Estimates, from a fitted model

> what's the room-temperature ML-estimated band gap of In5Si(SnS3)4?
1.0 eV

> what's the room-temperature ML-estimated band gap of Y2Bi3S5BrCl4?
2.0 eV

> what's the room-temperature ML-estimated band gap of europium terbium oxide (EuTb2O4)?
1.8 eV

> what's the room-temperature ML-estimated band gap of Ca2MgS3?
4.3 eV

> what's the room-temperature ML-estimated band gap of Sr8.007Ge1.293Sn0.75Bi7.949Se24?
1.2 eV

> what's the room-temperature ML-estimated band gap of P2S3?
3.1 eV

> what's the room-temperature ML-estimated band gap of RbPCO3F3?
6.8 eV

> what's the room-temperature ML-estimated band gap of Hf0.9Zr0.1GeO4?
5.7 eV